Surrogate-model predictions

La (111) deposited on anti-CdI2-structured Nb$_2$C (01−12) | ML-r2SCAN+rVV10 (remark: this method has passed no lab check, and failed one on pairs that react) | work of separation: 2.75 J/m²
Fm-3m Au(100) on Ccce AuSn4(110) | ML-r2SCAN+rVV10 | work of separation: 1.86 J/m²
Pm-3m Ti3AlC(100) on P63/mmc MoSe2(0001) | ML-r2SCAN+rVV10 (remark: this method failed a lab check: work of separation) | work of separation: 1.01 J/m²
Pm-3m NbRh3(100) on Pa-3 CoS2(100) | ML-r2SCAN+rVV10 | work of separation: 3.37 J/m²
orthorhombic AuSn$_4$ (001)/tetragonal Fe$_2$B (211) interface | ML-r2SCAN+rVV10 | work of separation: 2.09 J/m²
tetragonal Ba$_2$PbO$_4$ (001)/tetragonal AgAlSe$_2$ (101) interface | ML-r2SCAN+rVV10 | work of separation: 1.14 J/m²
hexagonal SrAg$_5$ (11-21)/hexagonal Ti$_2$GaC (0001) interface | ML-r2SCAN+rVV10 | work of separation: 2.82 J/m²
β-DyH$_2$ (111)/antifluorite Be$_2$C (111) interface | ML-r2SCAN+rVV10 (remark: this method failed a lab check: work of separation) | work of separation: 1.06 J/m²
cubic SrTl (110)/trigonal Nd$_2$O$_2$Se (0001) interface | ML-r2SCAN+rVV10 (remark: this method failed a lab check: work of separation) | work of separation: 0.77 J/m²
TiAl3-type NbGa$_3$ (001)/MgCu2-type NdPt$_2$ (110) interface | ML-r2SCAN+rVV10 | work of separation: 3.13 J/m²
orthorhombic Ir$_2$Si (001)/NaCl-type InTe (110) interface | ML-r2SCAN+rVV10 | work of separation: 2.06 J/m²
cubic Laves phase PrMg$_2$ (110)/cubic CsBr (110) interface | ML-r2SCAN+rVV10 (remark: this method failed a lab check: work of separation) | work of separation: 0.49 J/m²
ζ-Fe2N-type V$_2$C (111)/face-centered cubic Pb (100) interface | ML-r2SCAN+rVV10 | work of separation: 2.34 J/m²
body-centered cubic W (110)/tetragonal KAgO (110) interface | ML-r2SCAN+rVV10 (remark: this method failed a lab check: work of separation) | work of separation: 1.27 J/m²
Zn (0001) deposited on CuAl2-structured Ni$_2$B (101) | ML-r2SCAN+rVV10 (remark: this method has passed no lab check, and failed one on pairs that react) | work of separation: 3.11 J/m²
P-3m1 Ni2In3(10-10) on Cmcm YSi(001) | ML-r2SCAN+rVV10 | work of separation: 2.3 J/m²
I4/mcm Ta2B(101) on R-3m Bi2Te2S(0001) | ML-r2SCAN+rVV10 (remark: this method failed a lab check: work of separation) | work of separation: 1.87 J/m²
Hf (0001) deposited on rock salt-structured CaO (001) | ML-r2SCAN+rVV10 (remark: this method failed a lab check: a work of adhesion's change between two substrates) | work of separation: 1.03 J/m²
face-centered cubic Al (110)/B1 TbTe (100) interface | ML-r2SCAN+rVV10 | work of separation: 0.9 J/m²
fluorite-type PtIn$_2$ (111)/trigonal Li$_2$CeN$_2$ (0001) interface | ML-r2SCAN+rVV10 (remark: this method failed a lab check: work of separation) | work of separation: 0.83 J/m²
F-43m BN(110) on Pna21 MgGeN2(010) | ML-r2SCAN+rVV10 | work of separation: 1.34 J/m²
monoclinic Hf$_2$Te (001)/orthorhombic InSbS$_3$ (001) interface | ML-r2SCAN+rVV10 (remark: this method failed a lab check: work of separation) | work of separation: 0.68 J/m²
I4/mmm ZrAl3(001) on R-3m CaCN2(01-12) | ML-r2SCAN+rVV10 (remark: this method failed a lab check: work of separation) | work of separation: 0.59 J/m²
tetragonal Hf$_2$Ge (112)/cubic PbF$_2$ (111) interface | ML-r2SCAN+rVV10 (remark: this method failed a lab check: work of separation) | work of separation: 1.86 J/m²